Approximate values from a learned model for materials that may not exist:

[an ML model of a dielectric-dependent hybrid+SOC] Ba₀.₅Pb₀.₅HfO₃/Ba₀.₅Sr₀.₅TiO₃ heterojunction, strained to PbSnO₃ (001) (remark: this method failed a lab check): valence band offset of Ba₀.₅Pb₀.₅HfO₃ with respect to Ba₀.₅Sr₀.₅TiO₃ = 0.12 eV
[ML-r2SCAN+rVV10] melt-quenched amorphous Hf₀.₆₄Al₀.₂₉Zr₀.₀₇O₀.₇₄N₀.₇₄ (remark: a learned potential made the glass): formation energy per atom = -2.56 eV/atom
[ML-r2SCAN with hybrid band edges] Ta₀.₈Hf₀.₂O₂.₄ deposited on 4H-SiC (remark: a learned potential made the glass; this method failed a lab check): conduction band offset of Ta₀.₈Hf₀.₂O₂.₄ with respect to 4H-SiC = 0.41 eV
[ML-r2SCAN+rVV10 with HSE06 band edges] F-43m ScPtSb(110) on I-42d CuAlTe2(110): valence band offset of ScPtSb with respect to CuAlTe₂ = 1.12 eV
[ML-hybrid DFT (HSE06)] YAl3N4 in Cm, Al on N's site (remark: further charges may be stable): (0/−1) acceptor level above the valence band = 2.58 eV
[ML-r2SCAN+rVV10 with HSE06 band edges] BaO(100) [Fm3̄m] deposited on CaO₂(001) [I4/mmm]: valence band offset of BaO with respect to CaO₂ = 1.83 eV
[ML-DFT (r2SCAN)] Zr₄ZnAs in #124, neutral Zn vacancy defect (Vac(Zn)), Zn-rich: E_form = 2.09 eV
[ML-r2SCAN with hybrid band edges] TiO₁.₂₂N₀.₅₂ deposited on 1L MoTe₂ (remark: a learned potential made the glass; this method failed a lab check): conduction band offset of Ti₁O₁.₂₂N₀.₅₂ with respect to MoTe₂ = -0.09 eV
[an ML model of a dielectric-dependent hybrid+SOC] β-Al₀.₇₅Ga₁.₂₅O₃/β-Al₁.₅In₀.₂₅Ga₀.₂₅O₃ heterojunction, strained to β-Al₀.₅Ga₁.₅O₃ (010) (remark: this method failed a lab check): valence band offset of β-Al₀.₇₅Ga₁.₂₅O₃ with respect to β-Al₁.₅In₀.₂₅Ga₀.₂₅O₃ = 0.21 eV
[ML-HSE06+SOC] AlAs/Al₀.₈₁₂₅Ga₀.₁₈₇₅Sb heterojunction, strained to GaSb (001) (remark: this method failed a lab check): valence band offset of AlAs with respect to Al₀.₈₁₂₅Ga₀.₁₈₇₅Sb = -0.51 eV
[ML-DFT (r2SCAN)] Co2IrAl3 in Pm-3m: bulk modulus B = 199 GPa
[ML-r2SCAN+rVV10 with HSE06 band edges] PdTe₂(0001) [P3̄m1] deposited on Y₂Si₂O₇(010) [C2/m] (remark: this method failed a lab check): electron Schottky barrier = 4.50 eV